Neural-network predictions for real and hypothetical materials.

CaIn5Fe2Co15 [Imm2] by ML-r²SCAN → daylight through a 10 nm film 23.7 %
trigonal Ag14Al7Ga3In2Zr7 [P-3m1] by ML-r²SCAN → daylight through a 10 nm film 23.6 %
Na7Ca2Zn4CoPd6 [C2/m] by ML-r²SCAN → daylight through a 10 nm film 38.3 %
Sb5Cu5Te2 [C2/m] by ML-r²SCAN+rVV10 → daylight through a 10 nm film 22.1 %
LuC18 [P-62m] by ML-r²SCAN+rVV10 → daylight through a 10 nm film 77.0 %
tetragonal FeMg2 [I4/mmm] by ML-r²SCAN → daylight through a 10 nm film 19.4 %
Cu8Ag [P2/m] by ML-r²SCAN → daylight through a 10 nm film 37.4 %
tetragonal Ag6AuPt [P4/mmm] by ML-r²SCAN → daylight through a 10 nm film 40.7 %
orthorhombic Al5CaNi2 [Immm] by ML-r²SCAN → daylight through a 10 nm film 23.4 %
TiMo4 [R-3m] by ML-r²SCAN → daylight through a 10 nm film 14.5 %
Cu5Ge2S7 [C2] by ML-r²SCAN → daylight through a 10 nm film 62.2 %
monoclinic Ag3Mn2Pt4 [C2/m] by ML-r²SCAN → daylight through a 10 nm film 20.8 %
orthorhombic S4SiY6 [Cmcm] by ML-r²SCAN → daylight through a 10 nm film 50.8 %
HfAg2Pb2 [Pmmn] by ML-r²SCAN → daylight through a 10 nm film 20.6 %
rhombohedral Ni3Ti4Zn [R-3m] by ML-r²SCAN → daylight through a 10 nm film 28.4 %
rhombohedral Bi14Ga7La10Rh27 [R-3m] by ML-r²SCAN → daylight through a 10 nm film 26.5 %